Machine-learning estimates, not calculations

ML-predicted r²SCAN+rVV10 run on delafossite PtCoO₂(0001) on a tetragonal Ca₃BN₃(110) substrate (remark: this method failed a lab check: work of separation) finished: separation work = 3.06 J/m²
ML-predicted r²SCAN+rVV10 run on tetragonal CoSn₂(101) on a cubic Ag₃PO₄(110) substrate (remark: this method failed a lab check: work of separation) finished: separation work = 1.45 J/m²
ML-predicted r²SCAN+rVV10 run on cubic ScAs(100) on a TiO₂(112) [I4₁/amd] substrate (remark: this method failed a lab check: work of separation) finished: separation work = 1.55 J/m²
ML-predicted r²SCAN+rVV10 run on tetragonal TiSb₂(112) on a cubic Sc₃InN(111) substrate finished: separation work = 2.48 J/m²
ML-predicted r²SCAN+rVV10 run on hexagonal Sc₂O₂S(0001) on a rhombohedral ScCl₃(0001) substrate finished: separation work = 0.29 J/m²
ML-predicted r²SCAN+rVV10 run on Bi(0001) on YF3(010) (β-YF3 structure) (remark: this method failed a lab check: a work of adhesion's change between two substrates) finished: ideal work of separation (W_sep) = 0.21 J/m²
ML-predicted r²SCAN+rVV10 run on palmierite-type Ba₃V₂O₈(0001) on a rhombohedral Ga₂O₃(0001) substrate finished: separation work = 1.39 J/m²
ML-predicted r²SCAN+rVV10 run on tetragonal Hf₂Ge(112) on an antifluorite Ir₂P(100) substrate finished: separation work = 5.13 J/m²
ML-predicted r²SCAN+rVV10 run on rutile IrO₂(110) on a ferroelectric orthorhombic ZrO₂(100) substrate (remark: this method failed a lab check: work of separation) finished: separation work = 1.83 J/m²
ML-predicted r²SCAN+rVV10 run on I4/mmm In(001) on P42/mnm MgSb2O6(100) (remark: this method failed a lab check: work of separation) finished: separation work = 1.24 J/m²
ML-predicted r²SCAN+rVV10 run on cubic LaTe(100) on a cubic MgAg(110) substrate finished: separation work = 0.96 J/m²
ML-predicted r²SCAN+rVV10 run on fcc Pt(100) on a tetragonal TaP(001) substrate finished: separation work = 6.06 J/m²
ML-predicted r²SCAN+rVV10 run on Pmmn Cu3Al(021) on Pm-3m Pd3Sn(100) finished: separation work = 3.52 J/m²
ML-predicted r²SCAN+rVV10 run on rhombohedral NaInSe₂(112̄0) on a cubic InP(110) substrate finished: separation work = 1 J/m²
ML-predicted r²SCAN+rVV10 run on AgMg(110)–scheelite-structured SrMoO₄(112) interface (remark: this method failed a lab check: a work of adhesion's change between two substrates) finished: ideal work of separation (W_sep) = 0.74 J/m²
ML-predicted r²SCAN+rVV10 run on Fe(110)–fluorite-structured CoSi₂(110) interface (remark: this method has passed no lab check, and failed one on pairs that react) finished: ideal work of separation (W_sep) = 4.02 J/m²
ML-predicted r²SCAN+rVV10 run on rhombohedral NaTmS₂(101̄4) on an orthorhombic KNbO₃(100) substrate finished: separation work = 0.47 J/m²
ML-predicted r²SCAN+rVV10 run on cubic SrS(100) on a hexagonal SrAgP(101̄0) substrate finished: separation work = 0.7 J/m²
ML-predicted r²SCAN+rVV10 run on hexagonal PtSn(101̄0) on an orthorhombic YGe(010) substrate finished: separation work = 2.1 J/m²
ML-predicted r²SCAN+rVV10 run on tetragonal TiSb₂(101) on a cubic Co₂MnSi(111) substrate finished: separation work = 3.2 J/m²
ML-predicted r²SCAN+rVV10 run on C40 NbGe₂(101̄1) on a tetragonal HgCdTe₂(100) [zincblende (110)] substrate (remark: this method failed a lab check: work of separation) finished: separation work = 0.97 J/m²
ML-predicted r²SCAN+rVV10 run on fcc Rh(111) on a cubic LaSb(100) substrate finished: separation work = 2.69 J/m²
ML-predicted r²SCAN+rVV10 run on monoclinic MgWO₄(111̄) on a rock-salt CdO(100) substrate finished: separation work = 1.09 J/m²
ML-predicted r²SCAN+rVV10 run on pyrochlore Bi₂Ru₂O₇(111) on a cubic Ar(111) substrate (remark: this method failed a lab check: work of separation) finished: separation work = 0.21 J/m²